Surrogate-model predictions

[ML-estimated r²SCAN+rVV10] Ir(001) on SrMoO4(112) (scheelite structure) (remark: this method failed a lab check: a work of adhesion's change between two substrates): work of separation = 0.97 J/m²
[ML-estimated r²SCAN+rVV10] cubic MgAl2O4 (100) grown on orthorhombic Rb2Se3 (010): work of separation = 0.71 J/m²
[ML-estimated r²SCAN+rVV10] cubic ZrO2 (110) grown on α-AlAsO4 (01-12): work of separation = 1.79 J/m²
[ML-estimated r²SCAN+rVV10] rock salt-structured TaC (110)–W (110) interface (remark: this method has passed no lab check, and failed one on pairs that react): work of separation = 5.45 J/m²
[ML-estimated r²SCAN+rVV10] L21 Co2FeAl (110) grown on tetragonal FePt (001): work of separation = 4.84 J/m²
[ML-estimated r²SCAN+rVV10] B-type pentoxide-structured Nb2O5 (100)–Au (001) interface (remark: this method failed a lab check: a work of adhesion's change between two substrates): work of separation = 0.68 J/m²
[ML-estimated r²SCAN+rVV10] Im-3m V(110) on R-3 CaSnF6(11-20) (remark: this method failed a lab check: work of separation): work of separation = 2.67 J/m²
[ML-estimated r²SCAN+rVV10] trigonal TiTe2 (0001) grown on α-MoGe2 (101): work of separation = 0.95 J/m²
[ML-estimated r²SCAN+rVV10] cubic TiIr3 (111) grown on hexagonal Ni3N (0001): work of separation = 5.35 J/m²
[ML-estimated r²SCAN+rVV10] tetragonal InGaAs2 (001) [zincblende (100)] grown on trigonal BaMg2Sb2 (0001): work of separation = 0.96 J/m²
[ML-estimated r²SCAN+rVV10] tetragonal Cu2CdSiTe4 (001) grown on chalcopyrite ZnSnSb2 (100): work of separation = 0.55 J/m²
[ML-estimated r²SCAN+rVV10] orthorhombic OsP2 (001) grown on cubic CuCl (110): work of separation = 1.39 J/m²
[ML-estimated r²SCAN+rVV10] tetragonal W2B (101) grown on orthorhombic Y4C5 (110): work of separation = 3.14 J/m²
[ML-estimated r²SCAN+rVV10] Pb(111) on N-ended Ta2N(11−21) (ε-Fe2N structure) (remark: this method has passed no lab check, and failed one on pairs that react): work of separation = 0.93 J/m²
[ML-estimated r²SCAN+rVV10] In2O3 (0001) (corundum type)–Be (0001) interface (remark: this method failed a lab check: a work of adhesion's change between two substrates): work of separation = 1.43 J/m²
[ML-estimated r²SCAN+rVV10] hexagonal WC (10-10) grown on orthorhombic V2B3 (111): work of separation = 4.22 J/m²
[ML-estimated r²SCAN+rVV10] orthorhombic Ti6Ge5 (010) grown on hexagonal YB2 (10-11): work of separation = 2.54 J/m²
[ML-estimated r²SCAN+rVV10] hexagonal Co (0001) grown on rhombohedral Sb2Te3 (0001) (remark: this method failed a lab check: work of separation): work of separation = 1.31 J/m²
[ML-estimated r²SCAN+rVV10] Pt(111) on ScPO4(100) (zircon structure) (remark: this method failed a lab check: a work of adhesion's change between two substrates): work of separation = 0.71 J/m²
[ML-estimated r²SCAN+rVV10] tetragonal Zr3Te (110) grown on cubic TiCoSb (110) (remark: this method failed a lab check: work of separation): work of separation = 3.6 J/m²
[ML-estimated r²SCAN+rVV10] rhombohedral Ga2O3 (0001) grown on trigonal Sm2O2S (0001): work of separation = 1.34 J/m²
[ML-estimated r²SCAN+rVV10] Fm-3m LiI(110) on Pn-3m Cu2O(111): work of separation = 0.87 J/m²
[ML-estimated r²SCAN+rVV10] P63/mmc La(0001) on F-43m BP(111)B (remark: this method failed a lab check: work of separation): work of separation = 3.15 J/m²
[ML-estimated r²SCAN+rVV10] Im-3m V(100) on Cmcm CaTi2O4(001): work of separation = 2.84 J/m²